AlGaSb (Al fraction 0.8125)/InAsP (P fraction 0.875) heterostructure grown on GaSb(001)
functional: ML-HSE06+SOC
remark: this method failed a lab check
hole barrier from Al0.8125Ga0.1875Sb into InAs0.125P0.875: 0.5 eV

HfAl8C7 [R-3m], aluminum vacancy diffusion, path: the easiest
functional: ML-r2SCAN on a learned potential's paths
migration energy barrier: 1.3 eV

Ca6In2Ni15Ge12 [Cmcm]
functional: ML-r²SCAN
predicted band gap: 0.0 eV

Cs2PdC2 [P-3m1]
functional: ML-r2SCAN+rVV10
predicted band gap: 1.8 eV